compound, functional, remark, predicted Tauc gap energy ET [eV]
GeSbTeSe glass (atomic ratio Ge:Sb:Te:Se = 9:12:30:49), ML-r2SCAN with HSE06's shift, a learned potential made the glass; this method failed a lab check, 1.0
amorphous Y37Si33Al20B10 oxide, ML-r2SCAN with HSE06's shift, a learned potential made the glass; this method failed a lab check, 6.3
"Si–Sc–O–N glass (22.7 at.% Si, 18.6 at.% Sc, 29.3 at.% O and 29.3 at.% N)", ML-r2SCAN with HSE06's shift, a learned potential made the glass; this method failed a lab check, 4.2
"Y–Ta–Hf–O–N glass (13.4 at.% Y, 12.7 at.% Ta, 9.2 at.% Hf, 53.7 at.% O and 11 at.% N)", ML-r2SCAN with HSE06's shift, a learned potential made the glass; this method failed a lab check, 3.9
amorphous Si69Ta27Li4 oxide, ML-r2SCAN with HSE06's shift, a learned potential made the glass; this method failed a lab check, 5.3
Ta24.1Ga4Ca2.8O69.1 glass, ML-r2SCAN with HSE06's shift, a learned potential made the glass; this method failed a lab check, 4.7
SiTeSe glass (atomic ratio Si:Te:Se = 32:37:31), ML-r2SCAN with HSE06's shift, a learned potential made the glass; this method failed a lab check, 1.5
Sn29.8Zn5.3O64.9 glass, ML-r2SCAN with HSE06's shift, a learned potential made the glass; this method failed a lab check, 2.1
amorphous Al12S39La49, ML-r2SCAN with HSE06's shift, a learned potential made the glass; this method failed a lab check, 2.6
amorphous In14Ga7Al79, ML-r2SCAN with HSE06's shift, a learned potential made the glass; this method failed a lab check, 1.9
B19.5Ge13.8Ba5O61.8 glass, ML-r2SCAN with HSE06's shift, a learned potential made the glass; this method failed a lab check, 5.5
amorphous La79Ti21 oxide, ML-r2SCAN with HSE06's shift, a learned potential made the glass; this method failed a lab check, 4.7
Al32.5B4.7Ta2O60.8 glass, ML-r2SCAN with HSE06's shift, a learned potential made the glass; this method failed a lab check, 5.5
GeAsSe glass (atomic ratio Ge:As:Se = 30:11:59), ML-r2SCAN with HSE06's shift, a learned potential made the glass; this method failed a lab check, 1.4
amorphous La35Pb33Hf27Ag5 oxide, ML-r2SCAN with HSE06's shift, a learned potential made the glass; this method failed a lab check, 3.1
amorphous Ti79Si16Sn5 oxide, ML-r2SCAN with HSE06's shift, a learned potential made the glass; this method failed a lab check, 4.1